A fitted model's guesses for materials that may not exist (not first-principles results):

According to ML-r²SCAN, TlZn3S3Br6Cl (space group P212121) has a predicted band-gap energy of 2.86 eV. At the ML-r²SCAN level, Pr2Gd2Dy3Y3O15 (space group C2) (remark: 4f levels left out) shows a predicted band-gap energy of 4.34 eV. At the ML-r²SCAN level, Ti3Ga2Al (space group P4/mmm) shows a predicted band-gap energy of 0.00 eV. According to ML-r2SCAN+rVV10, Ca15In2Si12Sn4Sb6 (space group P-31m) has a predicted band-gap energy of 0.14 eV. At the ML-r²SCAN level, SiBrCl2 (space group P1) shows a predicted band-gap energy of 4.94 eV. According to ML-r2SCAN+rVV10, HfPtSb (space group P63mc) has a predicted band-gap energy of 0.00 eV. At the ML-r2SCAN+rVV10 level, Gd12Lu4Pt3O (space group R-3m) shows a predicted band-gap energy of 0.00 eV. At the ML-r²SCAN level, Fe3Co2Pt4 (space group C2/m) shows a predicted band-gap energy of 0.00 eV.